Surrogate-model predictions

| Crystal | Theory | Remark | Result |
|---|---|---|---|
| PtCoO<sub>2</sub>(01-12) on Ti<sub>3</sub>AlC(100) | surrogate r²SCAN+rVV10 | - | interface separation energy 3.57 J m-2 |
| Zn(0001) on Sb2O3(100) (valentinite structure) | surrogate r²SCAN+rVV10 | this method failed a lab check: a work of adhesion's change between two substrates | work of interfacial separation per unit area 0.19 J m-2 |
| Cu<sub>3</sub>Sn(100) on PdF<sub>4</sub>(100) | surrogate r²SCAN+rVV10 | this method failed a lab check: work of separation | interface separation energy 3.49 J m-2 |
| NaHoS<sub>2</sub>(0001) on RbTmO<sub>2</sub>(0001) | surrogate r²SCAN+rVV10 | - | interface separation energy 1 J m-2 |